Estimated by a model fitted to DFT

## ordered Hf₀.₅Zr₀.₅O₂ [Pc], hafnium-site germanium adjacent to zirconium-site antimony, atomically ordered alloy
surrogate DFT-HSE06 results
remark: shallow levels aren't counted
transition level above valence band (-1/-3): 4.34 eV

## C [Fd-3m], Si on C's site next to interstitial F
surrogate DFT-HSE06 results
binding energy (positive if they attract) (Si_C(0) + F_i(-1) → Si_C–F_i(-1)): -0.22 eV

## 4H-silicon carbide, carbon-site nitrogen adjacent to an interstitial lithium atom
estimated DFT-HSE06 results
binding energy (positive if they attract) (N_C(+1) + Li_i(+1) → N_C–Li_i(+2)): -0.47 eV

## 2H-MoS2 [P63/mmc], In on Mo's site next to a vacancy of Mo
surrogate DFT-HSE06 results
remark: shallow levels aren't counted
transition level above valence band (-1/-2): 0.45 eV

## boron nitride [F-43m], diffusion of interstitial palladium, zinc-blende, doubly positive
estimated DFT-HSE06 results
migration barrier: 1.54 eV

## β-gallium oxide [C2/m], gallium-site iron adjacent to gallium-site scandium
ML-DFT-HSE06 results
remark: shallow levels aren't counted
transition level above valence band (+1/0): 0.72 eV

## hexagonal La2O3 [P-3m1], Hf on La's site next to Sn on La's site
estimated DFT-HSE06 results
binding energy (positive if they attract) (Hf_La(+1) + Sn_La(+1) → Hf_La–Sn_La(+2)): 0.28 eV

## ordered Si₀.₅Ge₀.₅ [F-43m], diffusion of interstitial oxygen, ordered zinc-blende, doubly negative
surrogate DFT-r2SCAN results
migration barrier: 1.67 eV

## diamond-cubic germanium [Fd-3m], substitutional nitrogen adjacent to an interstitial fluorine atom
estimated DFT-HSE06 results
binding energy (positive if they attract) (between neutral defects): 1.43 eV

## IGZO [P2/m], zinc-site aluminum adjacent to oxygen-site phosphorus, atomically ordered alloy
surrogate DFT-HSE06 results
binding energy (positive if they attract) (Fermi level at the conduction band's bottom): 0.57 eV

## m-zirconia, zirconium-site tantalum adjacent to an interstitial sodium atom
ML-predicted DFT-HSE06 results
binding energy (positive if they attract) (between neutral defects): 0.33 eV

## GaN [P63mc], Fe migration by the interstitial mechanism, wurtzite, charge +3
surrogate DFT-HSE06 results
migration barrier: 1.59 eV

## cubic scandium oxide, scandium-site gallium adjacent to oxygen-site tellurium
ML-DFT-HSE06 results
remark: shallow levels aren't counted
transition level above valence band (+4/+2): 1.05 eV

## diamond cubic silicon, substitutional antimony adjacent to an interstitial chromium atom
surrogate DFT-HSE06 results
binding energy (positive if they attract) (Fermi level at the valence band's top): -0.36 eV

## sapphire (alumina), aluminum-site boron adjacent to oxygen-site bromine
surrogate DFT-HSE06 results
binding energy (positive if they attract) (B_Al(+1) + Br_O(+1) → B_Al–Br_O(+2)): 0.95 eV

## hafnium oxide [P2₁/c], diffusion of interstitial iron, monoclinic, doubly positive
surrogate DFT-r2SCAN results
migration barrier: 3.45 eV

## anatase (titanium dioxide), titanium-site iron adjacent to oxygen-site iodine
surrogate DFT-HSE06 results
binding energy (positive if they attract) (Fe_Ti(-2) + I_O(+1) → Fe_Ti–I_O(-1)): 0.72 eV

## tin dioxide [P4₂/mnm], diffusion of interstitial tungsten, rutile, doubly positive
ML-DFT-HSE06 results
migration barrier: 1.45 eV

## w-aluminum nitride, aluminum-site calcium adjacent to aluminum-site strontium
ML-DFT-HSE06 results
binding energy (positive if they attract) (Ca_Al(-1) + Sr_Al(-1) → Ca_Al–Sr_Al(-2)): -0.49 eV

## zincite (zinc oxide), oxygen-site nitrogen adjacent to oxygen-site silicon
surrogate DFT-HSE06 results
binding energy (positive if they attract) (N_O(0) + Si_O(+1) → N_O–Si_O(+1)): 2.18 eV

## ZnTe [F-43m], Mg on Zn's site next to Ta on Zn's site
ML-predicted DFT-HSE06 results
binding energy (positive if they attract) (between neutral defects): 0.09 eV

## calcium fluoride [Fm-3m], diffusion of interstitial zirconium, fluorite-type, net charge +4
ML-estimated DFT-HSE06 results
migration barrier: 2.92 eV

## gallium antimonide [F-43m], diffusion of interstitial zirconium, zinc-blende, net charge +4
estimated DFT-HSE06 results
migration barrier: 1.86 eV

## HfSiO4 [I41/amd], Al on Si's site next to Ni on Si's site
ML-estimated DFT-HSE06 results
binding energy (positive if they attract) (Al_Si(0) + Ni_Si(0) → Al_Si–Ni_Si(0)): 0.66 eV

## c-boron arsenide, boron-site germanium adjacent to an interstitial vanadium atom
ML-predicted DFT-HSE06 results
remark: shallow levels aren't counted
transition level above valence band (+2/+1): 0.85 eV

## α-quartz silica [P3₂21], silicon-site zinc adjacent to an interstitial copper atom
ML-estimated DFT-HSE06 results
binding energy (positive if they attract) (Zn_Si(0) + Cu_i(+1) → Zn_Si–Cu_i(+1)): 3.22 eV

## zinc-blende indium phosphide [F-43m], indium-site iron adjacent to indium-site titanium
ML-DFT-HSE06 results
binding energy (positive if they attract) (Fe_In(-1) + Ti_In(+1) → Fe_In–Ti_In(0)): 0.32 eV

## cuprite cuprous oxide, copper-site lutetium adjacent to a vacant oxygen site
ML-predicted DFT-HSE06 results
binding energy (positive if they attract) (Lu_Cu(+1) + v_O(0) → Lu_Cu–v_O(+1)): 0.33 eV

## B1 magnesium oxide, vacant magnesium site adjacent to an interstitial chlorine atom
ML-DFT-HSE06 results
binding energy (positive if they attract) (v_Mg(-2) + Cl_i(-1) → v_Mg–Cl_i(-3)): 0.11 eV

## zinc-blende ZnS [F-43m], Si on Zn's site next to Ti on Zn's site
ML-DFT-HSE06 results
binding energy (positive if they attract) (Si_Zn(+2) + Ti_Zn(+1) → Si_Zn–Ti_Zn(+3)): -0.64 eV

## rhombohedral lanthanum aluminate, lanthanum-site magnesium adjacent to an interstitial copper atom
surrogate DFT-HSE06 results
binding energy (positive if they attract) (Mg_La(-1) + Cu_i(+1) → Mg_La–Cu_i(0)): 0.97 eV

## zinc-blende gallium arsenide [F-43m], gallium-site sodium adjacent to an interstitial fluorine atom
ML-estimated DFT-HSE06 results
remark: shallow levels aren't counted
transition level above valence band (-2/-3): 0.91 eV